Surrogate-model predictions

monoclinic Ir4Si5(100)/hexagonal LaZn5(10-10) interface / estimated r2SCAN+rVV10 / work of separation: 2.47 J/m²
cubic YB6(110)/antiperovskite Ti3AlC(100) interface / estimated r2SCAN+rVV10 / work of separation: 4.29 J/m²